Estimated by a model fitted to DFT

Task: estimate the estimated r2SCAN+rVV10 result for NdS(100) (Fm-3m) on TiRu(110) (Pm-3m).
Answer: work of separation W_sep 2.1 J/m2

Q: What does estimated r2SCAN+rVV10 give for As2Te3(100) (C2/m) on RbYS2(0001) (R-3m)?
A: The work of separation W_sep is 0.24 J/m2.

Q: What does estimated r2SCAN+rVV10 give for SnSe(010) (Cmcm) on KI(110) (Fm-3m)?
A: The work of separation W_sep is 0.26 J/m2.

Q: What does estimated r2SCAN+rVV10 give for NiMnSb(111) (F-43m) on CoSi2(111) (Fm-3m)?
A: The work of separation W_sep is 3.1 J/m2.

Q: What does estimated r2SCAN+rVV10 give for Al(111) on Ti-ended Ti2AlC(0001) (211 MAX structure) (remark: this method has passed no lab check, and failed one on pairs that react)?
A: The work of separation W_sep is 3.74 J/m2.

Q: What does estimated r2SCAN+rVV10 give for FeSn(10-10) (P6/mmm) on Ta2N(0001) (P-31m)?
A: The work of separation W_sep is 3.62 J/m2.

Q: What does estimated r2SCAN+rVV10 give for Fm-3m TiC(100) on Pnma TiB(001)?
A: The work of separation W_sep is 4.92 J/m2.

Task: estimate the estimated r2SCAN+rVV10 result for Ce(001) on WSi2(001) (molybdenum disilicide structure) (remark: this method has passed no lab check, and failed one on pairs that react).
Answer: work of separation W_sep 3.47 J/m2